Estimates for ideal, clean interfaces

surrogate r2SCAN+rVV10 gives Ho (0001) on top of CuSbS₂ (001) (remark: this method failed a lab check: work of separation) an interfacial work of separation of 3.37 J/m^2.
surrogate r2SCAN+rVV10 gives Ir (100) on top of CsF (110) (remark: this method failed a lab check: work of separation) an interfacial work of separation of 0.7 J/m^2.
surrogate r2SCAN+rVV10 predicts that Cs₂SnCl₆ (110) on top of LuNiSb (110) has an interfacial work of separation of 1.49 J/m^2.
surrogate r2SCAN+rVV10 gives Nb₄O₅ (101) on top of NbSb₂ (001) an interfacial work of separation of 2.29 J/m^2.
surrogate r2SCAN+rVV10 predicts that NbIr (100) on top of ZrSiSe (001) has an interfacial work of separation of 2.13 J/m^2.
surrogate r2SCAN+rVV10 gives ZnTe (110) on top of Cs₂ZrCl₆ (100) an interfacial work of separation of 0.14 J/m^2.
surrogate r2SCAN+rVV10 gives Sr₂Ge (100) on top of NdBO₃ (101) an interfacial work of separation of 1.21 J/m^2.
surrogate r2SCAN+rVV10 predicts that ScPt₃ (111) on top of ThNi₂ (0001) has an interfacial work of separation of 3.85 J/m^2.
surrogate r2SCAN+rVV10 predicts that AgGaSe₂ (110) on top of TaBO₄ (110) has an interfacial work of separation of 0.5 J/m^2.
surrogate r2SCAN+rVV10 predicts that AgAlSe₂ (110) on top of Nd₂O₃ (0001) has an interfacial work of separation of 0.82 J/m^2.
surrogate r2SCAN+rVV10 predicts that AuSn (0001) on top of LaCd (110) has an interfacial work of separation of 2.37 J/m^2.
surrogate r2SCAN+rVV10 gives Ti₅Te₄ (110) on top of ZnPtF₆ (011̄2) (remark: this method failed a lab check: work of separation) an interfacial work of separation of 1.03 J/m^2.